Estimates from a network trained on simulations for possibly hypothetical materials (not simulated directly).

[ML-r²SCAN] Bi2 Rh3 Zn2 (R3m): Pugh's ratio B/G = 3.23
[ML-r²SCAN] LaSc5N4O2 (R3m): Pugh's ratio B/G = 1.54
[ML-r²SCAN] EuFeSbTe4As2 (P63/mmc): Pugh's ratio B/G = 1.68
[ML-r²SCAN] Mn6Fe3CoC2 (I-43m): Pugh's ratio B/G = 1.62
[ML-r²SCAN] Al2 Au2 Cu8 Pd3 Zn11 (P4/mmm): Pugh's ratio B/G = 3.73
[ML-r²SCAN] Ir1 O6 Sr1 Y1 (P3̄1c): Pugh's ratio B/G = 2.37
[ML-r2SCAN+U] Ba2 Cu1 O6 W1 (Fm3̄m): Pugh's ratio B/G = 2.24
[ML-r2SCAN+rVV10] MnZn3Cr6TeS13 (P-6m2): Pugh's ratio B/G = 2.30
[ML-r²SCAN] Ti2RhH2 (I4/mmm): Pugh's ratio B/G = 3.19
[ML-r²SCAN] As1 La2 Ni1 Pt6 (R3̄m): Pugh's ratio B/G = 3.35
[ML-r2SCAN+rVV10] Cu1 H24 Mn20 N18 O8 (P1̄): Pugh's ratio B/G = 2.00
[ML-r²SCAN] Hf6 O1 Sc5 (R3̄m): Pugh's ratio B/G = 1.62
[ML-r²SCAN] Ba2CdUO6 (P21/c): Pugh's ratio B/G = 2.74
[ML-r²SCAN] B2 N2 Sc1 Ti2 (P6̄m2): Pugh's ratio B/G = 1.212
[ML-r2SCAN+rVV10] K6 Mn1 S4 (P6₃mc): Pugh's ratio B/G = 2.06
[ML-r2SCAN+rVV10] Ca2 S3 (I4₁md): Pugh's ratio B/G = 2.29
[ML-r²SCAN] Ti2N2O (P63/mmc): Pugh's ratio B/G = 2.69
[ML-r²SCAN] Mn1 Sn1 Ti2 (P4/mmm): Pugh's ratio B/G = 1.88
[ML-r²SCAN] C3 Co10 Sb1 (Fm3̄m): Pugh's ratio B/G = 2.52
[ML-r²SCAN] CaZnSbF (P1): Pugh's ratio B/G = 2.32
[ML-r²SCAN] Co1 Ga1 V6 (Pm3̄): Pugh's ratio B/G = 2.08
[ML-r²SCAN] Ag1 Au1 Sc1 (I4mm): Pugh's ratio B/G = 2.51
[ML-r²SCAN] SrZr3NbO5F9 (P-1): Pugh's ratio B/G = 2.01
[ML-r2SCAN+rVV10] Cu1 Dy3 Se7 Sn1 (Pbca): Pugh's ratio B/G = 2.11
[ML-r²SCAN] Ca4MgN (Pmmm): Pugh's ratio B/G = 1.67
[ML-r²SCAN] Zr2MoCd (Fm-3m): Pugh's ratio B/G = 3.13
[ML-r²SCAN] Ir1 Mn7 Nb4 Pd2 (Amm2): Pugh's ratio B/G = 1.90
[ML-r2SCAN+rVV10] C34H28CaBr2O8As2 (C2): Pugh's ratio B/G = 2.51
[ML-r²SCAN] Al4 Mg2 Sc3 Zr6 (Cmcm): Pugh's ratio B/G = 1.76
[ML-r²SCAN] Bi6 Ca4 Ge2 Hf4 O23 (I23): Pugh's ratio B/G = 1.98
[ML-r²SCAN] Zr2Ta12Al4Zn3Au2 (C2): Pugh's ratio B/G = 2.39
[ML-r²SCAN] Cu2 S3 Si1 Te1 Zr1 (Cm): Pugh's ratio B/G = 2.26